Surrogate-model predictions

compound & space group & case & method & remark & result \\
\hline
wurtzite aluminum nitride & - & (Fe$_{\mathrm{i}}$ + Zn$_{\mathrm{Al}}$) complex & ML-DFT-HSE06 & shallow levels aren't counted & (+1/0) defect level above the top of the valence band 1.92 eV \\
diamond-cubic germanium & Fd$\bar{3}$m & (H$_{\mathrm{i}}$ + Ru$_{\mathrm{Ge}}$) complex & estimated DFT-HSE06 & shallow levels aren't counted & (0/-1) defect level above the top of the valence band 0.65 eV \\
4H-silicon carbide & - & (S$_{\mathrm{C}}$ + F$_{\mathrm{C}}$) complex & ML-predicted DFT-HSE06 & shallow levels aren't counted & (+3/+2) defect level above the top of the valence band 1.85 eV \\
zinc-blende gallium(III) arsenide & F$\bar{4}$3m & (Cu$_{\mathrm{i}}$ + Na$_{\mathrm{Ga}}$) complex & surrogate DFT-HSE06 & shallow levels aren't counted & (0/-1) defect level above the top of the valence band 0.11 eV \\
alpha-aluminium oxide & - & (Cu$_{\mathrm{i}}$ + Si$_{\mathrm{Al}}$) complex & ML-predicted DFT-HSE06 & shallow levels aren't counted & (+2/0) defect level above the top of the valence band 5.88 eV \\
C-type yttrium(III) oxide & - & (Si$_{\mathrm{Y}}$ + Cl$_{\mathrm{O}}$) complex & estimated DFT-HSE06 & shallow levels aren't counted & (-1/-2) defect level above the top of the valence band 5.08 eV \\
quartz (silicon dioxide) & P3$_{2}$21 & (P$_{\mathrm{Si}}$ + Nb$_{\mathrm{Si}}$) complex & ML-predicted DFT-HSE06 & shallow levels aren't counted & (-1/-2) defect level above the top of the valence band 7.06 eV \\
monoclinic ZrO2 & P21/c & interstitial Cu next to interstitial O & ML-predicted DFT-HSE06 & shallow levels aren't counted & (+2/0) defect level above the top of the valence band 1.95 eV \\
rhombohedral lanthanum aluminum oxide & - & (Zn$_{\mathrm{La}}$ + Be$_{\mathrm{La}}$) complex & ML-estimated DFT-HSE06 & shallow levels aren't counted & (+1/0) defect level above the top of the valence band 0.59 eV \\
baddeleyite-type hafnium dioxide & - & (K$_{\mathrm{i}}$ + Si$_{\mathrm{Hf}}$) complex & ML-predicted DFT-HSE06 & shallow levels aren't counted & (0/-1) defect level above the top of the valence band 4.69 eV \\
monoclinic HZO & Pc & (Zn$_{\mathrm{Zr}}$ + Sb$_{\mathrm{Zr}}$) complex, ordered alloy structure & surrogate DFT-HSE06 & shallow levels aren't counted & (-1/-3) defect level above the top of the valence band 4.19 eV \\
tetragonal hafnium orthosilicate & I4$_{1}$/amd & (v$_{\mathrm{Si}}$ + Sr$_{\mathrm{Si}}$) complex & ML-estimated DFT-HSE06 & shallow levels aren't counted & (-2/-3) defect level above the top of the valence band 3.21 eV \\
C & Fd-3m & Mg on C's site next to interstitial Fe & ML-estimated DFT-HSE06 & shallow levels aren't counted & (+2/+1) defect level above the top of the valence band 0.57 eV \\
BN & F-43m & C on N's site next to Ca on B's site & ML-DFT-HSE06 & shallow levels aren't counted & (+1/0) defect level above the top of the valence band 0.72 eV \\
2H-molybdenum(IV) sulfide & - & (Sc$_{\mathrm{Mo}}$ + Cl$_{\mathrm{S}}$) complex & surrogate DFT-HSE06 & shallow levels aren't counted & (0/-1) defect level above the top of the valence band 0.17 eV \\
zinc-blende indium(III) phosphide & F$\bar{4}$3m & (Be$_{\mathrm{i}}$ + Zr$_{\mathrm{In}}$) complex & surrogate DFT-HSE06 & shallow levels aren't counted & (+3/+1) defect level above the top of the valence band 0.87 eV \\
tetragonal germanium oxide & - & (Fe$_{\mathrm{Ge}}$ + B$_{\mathrm{Ge}}$) complex & estimated DFT-HSE06 & shallow levels aren't counted & (-1/-2) defect level above the top of the valence band 1.91 eV \\
tetragonal rutile stannic oxide & - & (Zn$_{\mathrm{Sn}}$ + Be$_{\mathrm{Sn}}$) complex & surrogate DFT-HSE06 & shallow levels aren't counted & (0/-1) defect level above the top of the valence band 1.19 eV \\
zincite (zinc(II) oxide) & - & (F$_{\mathrm{i}}$ + v$_{\mathrm{O}}$) complex & ML-predicted DFT-HSE06 & shallow levels aren't counted & (+1/-1) defect level above the top of the valence band 2.29 eV \\
bixbyite indium sesquioxide & - & (Zn$_{\mathrm{In}}$ + La$_{\mathrm{In}}$) complex & surrogate DFT-HSE06 & shallow levels aren't counted & (0/-1) defect level above the top of the valence band 1.05 eV \\
beta-silicon nitride & - & (N$_{\mathrm{Si}}$ + B$_{\mathrm{Si}}$) complex & ML-DFT-HSE06 & shallow levels aren't counted & (0/-1) defect level above the top of the valence band 2.02 eV \\
ZnTe & F-43m & As on Te's site next to N on Te's site & estimated DFT-HSE06 & shallow levels aren't counted & (0/-2) defect level above the top of the valence band 0.47 eV \\
zinc-blende cadmium telluride & - & (Ca$_{\mathrm{Cd}}$ + Ag$_{\mathrm{Cd}}$) complex & ML-predicted DFT-HSE06 & shallow levels aren't counted & (0/-1) defect level above the top of the valence band 0.2 eV \\
wurtzite GaN & P63mc & Cl on N's site next to interstitial N & surrogate DFT-HSE06 & shallow levels aren't counted & (+3/+1) defect level above the top of the valence band 0.26 eV \\